Compound	Space group	System	Method	Remark	Result
ZnTe/MgS0.625Se0.1875Te0.1875 interface (substrate: ZnTe(001))	-	-	ML-HSE06 with spin–orbit coupling	this method failed a lab check	valence band step from the second layer to the first layer 1.2 eV
amorphous Ge23Se63Te14	-	-	ML-r²SCAN+rVV10	a learned potential made the glass	mass per unit volume 4.4 g cm⁻³
Li3Nd3W2O12	Ia-3d	-	ML-DFT (r2SCAN)	without LO-TO splitting	maximum zone-center phonon frequency (no LO-TO splitting) 835 1/cm
C17H21NO	P-1	-	ML-r²SCAN+rVV10	-	B_0 12 GPa
ZrAl3/AlN(0001) interface	-	-	ML-r²SCAN with HSE06 band edges	this method failed a lab check	Schottky barrier Φ_n 2.6 eV
tantalum beryllium boride (TaBeB)	P63/mmc	-	ML-DFT (r2SCAN)	-	modulus of elasticity in shear 240 GPa
cesium aluminum antimonide (Cs6AlSb3)	P63/mmc	(10-11) facet	ML-DFT (r2SCAN)	-	ionization energy 2.0 eV
Zr3Sc4SbSe3I8	P42/mmc	(100) surface	ML-DFT (r2SCAN)	-	r²SCAN adsorption energy of H -0.2 eV
intermetallic Mg2Fe2Ni3Ag3	P-1	-	ML-DFT (r2SCAN)	-	unscreened plasma frequency 4.8 eV
β-Al1.5In0.25Ga0.25O3/β-Al0.75Ga1.25O3 interface (substrate: β-Al0.25In0.25Ga1.5O3(001))	-	-	an ML model of a dielectric-dependent hybrid with spin–orbit coupling	this method failed a lab check	conduction band step from the first layer to the second layer -0.3 eV
Na2Mn3I8	P-1	-	ML-r²SCAN+U and HSE06	-	static ε_r 8
Ba14Ta6GeO30	P-3m1	(0001) surface	ML-DFT (r2SCAN)	-	ionization energy 3.4 eV